Estimates, from a fitted model

Table. ML-estimated elastic constant C44 [GPa].
LiHoCl4 12.7
TaSi0.7952C0.1988 128
YbZn3 43.9
HfZn 77
Cu8Ge 68